Task: estimate the ML-r2SCAN result for Os2FeAl (space group P-3m1).
Answer: formation energy per atom -0.2 eV atom⁻¹

Task: estimate the ML-r2SCAN result for Pa3Ba3Si3Sb3C7 (space group P1, No. 1).
Answer: formation energy per atom -0.5 eV atom⁻¹

Task: estimate the ML-r2SCAN result for Li2AgV2O7 (space group C2/c).
Answer: formation energy per atom -2.1 eV atom⁻¹

Task: estimate the ML-r2SCAN result for AgPd5Ni4 (space group R-3c, No. 167).
Answer: formation energy per atom 0.0 eV atom⁻¹

Task: estimate the ML-r2SCAN result for Y6ScAl2 (space group C2/m).
Answer: formation energy per atom -0.2 eV atom⁻¹

Task: estimate the ML-r2SCAN result for SrTiRu (space group P4/nmm).
Answer: formation energy per atom -0.2 eV atom⁻¹

Task: estimate the ML-r2SCAN+rVV10 result for La4GeTeS2 (space group P2221, No. 17).
Answer: formation energy per atom -1.9 eV atom⁻¹

Q: What does ML-r2SCAN+rVV10 give for KAgB2 (space group P21/c)?
A: The formation energy per atom is 0.0 eV atom⁻¹.

Task: estimate the ML-HSE06 result for Ge53C (space group F-43m, No. 216).
Answer: formation energy per atom 0.1 eV atom⁻¹

Task: estimate the ML-r2SCAN+rVV10 result for Bi8AlTiHf3 (space group C2/m, No. 12).
Answer: formation energy per atom -0.2 eV atom⁻¹

Task: estimate the ML-r2SCAN result for Ni3La4Ge (space group Pmm2, No. 25).
Answer: formation energy per atom -0.4 eV atom⁻¹

Q: What does ML-HSE06 give for AlGaAg2Te4 (space group Pm, No. 6)?
A: The formation energy per atom is -0.3 eV atom⁻¹.